Machine-learning estimates, not calculations

When substitutional Sc on the Ga site paired with the Ca-on-Ga substitution at nearest-neighbour distance in wurtzite GaN is calculated with ML-estimated HSE06, the complex binding energy, Ca_Ga(0) + Sc_Ga(0) → Ca_Ga–Sc_Ga(0) is 0.03 eV.
We ran ML-predicted HSE06 on Al on Hf's site next to B on Hf's site in polar orthorhombic HfO2 and found that its energy lowering upon pairing, Al_Hf(-1) + B_Hf(-3) → Al_Hf–B_Hf(-4) is 0.11 eV.